Machine-learning estimates, not calculations

Formula & Space group & System & Functional & Remark & Result \\
\hline
silicon & - & Fe_i-Fe_i pair & estimated HSE06 & - & energy released by the reaction Fe_i(+1) + Fe_i(+1) → Fe_i–Fe_i(+2) 0 eV \\
monoclinic HfO2 & P21/c & Al on Hf's site next to P on O's site & surrogate HSE06 & - & complex binding energy, Al_Hf(-1) + P_O(+3) → Al_Hf–P_O(+2) 3.01 eV \\
In2O3 & Ia-3 & Ni migration by the interstitial mechanism, bixbyite, charge +1 & surrogate r2SCAN & - & migration barrier 0.61 eV \\
alpha-quartz SiO2 & - & substitutional Sc on the Si site and the Ga_Si substitutional defect on neighbouring sites & ML-HSE06 & - & binding energy (positive if they attract) (Ga_Si(-1) + Sc_Si(-1) → Ga_Si–Sc_Si(-2)) -1.21 eV \\
zinc-blende InP & - & Si at a site normally held by In as a nearest neighbour of Ga at a site normally held by P & ML-predicted HSE06 & shallow levels aren't counted & (0/-1) level measured from the valence band maximum 0.85 eV \\
TiC & Fm-3m & vacancy-assisted Ge on C sites (with V_C), rock-salt & estimated r2SCAN & - & migration barrier 5.1 eV \\
monoclinic ZrO2 & - & carbon substituting for oxygen beside barium replacing a zirconium atom & estimated HSE06 & - & binding energy associated with Ba_Zr(-2) + C_O(+1) → Ba_Zr–C_O(-1) 1.56 eV \\
θ-Al2O3 & - & Cu_Al substitutional defect with the K_Al substitutional defect as its nearest neighbour & estimated HSE06 & shallow levels aren't counted & E(-3/-4) − E_VBM 4.77 eV \\
monoclinic Ga2O3 & - & interstitial Cl next to interstitial H & ML-HSE06 & shallow levels aren't counted & energy of the +2/+1 transition below the conduction band bottom 1.78 eV \\
orthorhombic Si2N2O & - & Zn_Si substitutional defect paired with Zn substituting for Si at nearest-neighbour distance & ML-estimated HSE06 & - & binding energy (positive if they attract) (Zn_Si(-1) + Zn_Si(0) → Zn_Si–Zn_Si(-1)) 0.85 eV \\
beta-Si3N4 & P63/m & La_Si-Mg_Si pair & ML-HSE06 & shallow levels aren't counted & +1/0 level relative to the VBM 0.55 eV \\
hexagonal GeO2 & - & Ag_Ge substitutional defect paired with substitutional Lu on the Ge site at nearest-neighbour distance & surrogate HSE06 & shallow levels aren't counted & transition level above valence band (-3/-4) 4.46 eV \\
cubic BAs & F-43m & N on As's site next to interstitial vanadium (V, which isn't a vacancy) & ML-predicted HSE06 hybrid DFT & - & binding energy of the complex (Fermi energy at the valence band edge, positive = bound) 0.64 eV \\
zinc-blende CdTe & F-43m & Si_Te-V_Cd pair & ML-predicted HSE06 & shallow levels aren't counted & +2/0 level, VBM-referenced 0.26 eV \\
hafnon, HfSiO4 & - & complex of a Mg atom occupying a Hf site and a Na_i interstitial & ML-predicted HSE06 & - & binding energy (positive if they attract) (Mg_Hf(-2) + Na_i(+1) → Mg_Hf–Na_i(-1)) 1.55 eV \\
InGaZnO4 & P2/m & Mn replacing an In atom paired with Ta on the Zn site, an ordered alloy & ML-estimated HSE06 & - & binding energy associated with Mn_In(0) + Ta_Zn(+3) → Mn_In–Ta_Zn(+3) 0.19 eV \\
B3 AlAs & - & La_Al-W_Al complex & ML-HSE06 & shallow levels aren't counted & transition level above valence band (+3/+2) 0.28 eV \\
HfZrO4 & Pc & substitutional W on the Hf sublattice beside substitutional Ag on the Hf sublattice, an ordered alloy & ML-predicted HSE06 & - & energy released by the reaction Ag_Hf(-3) + W_Hf(-3) → Ag_Hf–W_Hf(-6) -0.89 eV \\
bixbyite Sc2O3 & - & interstitial Ta atom with charge +2 & surrogate r2SCAN & - & long-range migration barrier 2.42 eV \\
4H-SiC & P63mc & N at a Si site next to Te substituting for Si & ML-predicted HSE06 & - & energy gain upon N_Si(0) + Te_Si(0) → N_Si–Te_Si(0) 1.33 eV \\
YOF & R-3m & interstitially diffusing Zr with charge +4, rhombohedral & ML-predicted r2SCAN & - & migration barrier 2.14 eV \\
rutile TiO2 & - & 1NN complex of N occupying one O site with the Zr-on-Ti substitution & ML-predicted HSE06 & - & binding energy associated with N_O(+7) + Zr_Ti(0) → N_O–Zr_Ti(+7) -0.13 eV \\
rutile SnO2 & P42/mnm & Ga_O-Zr_Sn pair & ML-HSE06 & shallow levels aren't counted & transition level above valence band (+3/+1) 1.89 eV \\
zinc-blende GaAs & - & P replacing Ga next to an interstitial vanadium atom & surrogate HSE06 & - & binding energy E$_b$ for Fermi level at the conduction band minimum (positive = bound) 0.98 eV \\